ML estimates (not calculations)

- PdGa₅/Si(111) interface: ML-r2SCAN with HSE06 band edges (remark: this method failed a lab check) electron barrier 0.72 eV
- Ge₁₆Si₂₅Se₅₉ glass: an ML model of a learned potential density 3.58 g/cm³
- Ni [No. 225], isolated Te impurity: ML-r2SCAN heat of solution from its element 0.73 eV
- Ge/HgₓZn₁₋ₓSe (x = 0.0625) heterostructure, pseudomorphic on Si(001): ML-HSE06 + SOC (remark: this method failed a lab check) hole barrier from the first layer into the second 1.38 eV
- Mg₂CdTeS₂ [No. 36]: ML-r2SCAN+rVV10 electron effective mass 0.231 m_e
- ZrSc4FeCo2Sn6 [P41], (113) surface: ML-r2SCAN adsorption energy of H2O by r2SCAN -1.13 eV
- InCrWO₆ [No. 163]: ML-r2SCAN+U bulk modulus 186 GPa
- Sn(100)/single-layer PtTe₂: ML-r2SCAN+rVV10 unrelaxed work of separation 0.53 J/m²
- (011̄2) MgNbO₃ surface [No. 148]: ML-r2SCAN ionization potential 3.48 eV
- (101̄0) ordered Hf₀.₂₅Ti₀.₇₅C surface [No. 164]: ML-PBEsol work function 3.91 eV
- (1 0 0) Na₂ZnP₂O₇ surface [No. 113], from the bulk band edges: ML-r2SCAN ionization potential 7.19 eV
- LaScₓIn₁₋ₓO₃ (x = 0.5)/CaHfₓSn₁₋ₓO₃ (x = 0.25) heterostructure, pseudomorphic on Ca₀.₅Pb₀.₅Zr₀.₅Hf₀.₅O₃(001): an ML model of a dielectric-dependent hybrid + SOC (remark: this method failed a lab check) electron barrier from the first layer into the second -1.80 eV
- CuPd(110) coating on NaF(001) (rock salt type): ML-r2SCAN+rVV10 (remark: this method failed a lab check) work of separation 0.46 J/m²
- In₇Cu₉Pt₁₂Rh₇W₂ [No. 123]: ML-r2SCAN shear modulus 73 GPa
- Ge₂₆Sb₁₅Se₅₉ glass: ML-r2SCAN+D3 (remark: a learned potential made the glass) estimated gap without tail states 1.59 eV
- YCo₂GaC [No. 63]: ML-r2SCAN plasma frequency 2.87 eV
- Ce₃ScS₆ [No. 2]: ML-r2SCAN+rVV10 electron effective mass 3.2 m_e
- chlorine in cobalt at 750 K: ML-r2SCAN free energy of segregation to grain boundaries -1.22 eV
- NiRhBiO₆ [No. 163]: ML-HSE06 estimated band gap 0.00 eV
- CaBiBSe₄ [No. 12], Ca diffusion via vacancies, ion charge: 2, path: the easiest: ML-r2SCAN+rVV10 on a learned potential's paths migration barrier 0.88 eV
- amorphous B80N20 at 1.759 g/cm³: ML-r2SCAN+rVV10 (remark: a learned potential made the glass) Young's modulus 155 GPa
- Au(001) on MgTiO3(0001) (ilmenite structure): ML-r2SCAN+rVV10 with HSE06 band edges electron barrier 3.06 eV
- Zn(0001)/single-layer InSe: ML-r2SCAN+rVV10 with HSE06 band edges (remark: this method failed a lab check) electron barrier 0.21 eV
- RaTiO₃ [No. 20], vacancy on the O sublattice: ML-r2SCAN with HSE06 band edges (remark: further charges may be stable) transition level above valence band (+1/0) 3.63 eV